Machine-learning estimates, not calculations

Compound  Theory  Work of separation [J/m²]
YSi₂(10-11) [P6/mmm]/Pt(111) [Fm-3m] interface  surrogate r2SCAN+rVV10  3.77